Learned estimates of DFT results for known or invented materials (not first-principles results).

At the ML-r²SCAN level, the (021) B24FeTa11 surface in C2 shows a surface energy γ of 2.59 J/m^2.
According to ML-r2SCAN+rVV10, the (001) surface of MgO2 in I4/mmm has a surface energy γ of 0.59 J/m^2.